Crystal	Space group	Functional	Remark	Result
AuIn5Se8	C2	ML-r²SCAN+rVV10	-	estimated band gap 0.2 eV
amorphous SiO2/HfO2 with a mixed-oxide dipole layer (50% Pr, 50% Mg)	-	ML-r2SCAN	a learned potential made the glass; this method failed a lab check; the HfO2 is largely crystalline	gate threshold voltage shift -0.51 V
PtTi(PO4)3	P1	ML-r²SCAN+U	-	electron effective mass 8 m0
HgxCd1−xTe (x = 0.5)/CdS1−xTex (x = 0.875) grown on CdTe(001)	-	ML-HSE06 + spin-orbit coupling	this method failed a lab check	band offset CBM(CdS0.125Te0.875) − CBM(Hg0.5Cd0.5Te) 0.4 eV